1. K2CaCu4Pt5Au13 (space group Imm2): ML-r2SCAN D(E_F) 0.312 per eV per atom